Machine-learning estimates, not calculations

Fm-3m Al(110) on F-43m TiPtGe(110) / ML-estimated r²SCAN+rVV10 (remark: this method failed a lab check: work of separation) / ideal work of separation 2.55 J/m^2
R-3m YOF(0001) on I-42d SiO2(101) / ML-estimated r²SCAN+rVV10 / ideal work of separation 1.77 J/m^2
Au(001) on TiO2-ended BaTiO3(001) (cubic perovskite structure) / ML-estimated r²SCAN+rVV10 (remark: this method failed a lab check: a work of adhesion's change between two substrates) / ideal work of separation 0.96 J/m^2
Ag(111) on MgWO4(−111) / ML-estimated r²SCAN+rVV10 (remark: this method failed a lab check: a work of adhesion's change between two substrates) / ideal work of separation 0.52 J/m^2